amorphous Se45Ge43As12
functional: ML-r2SCAN meta-GGA
remark: a learned potential made the glass
static dielectric constant: 17.5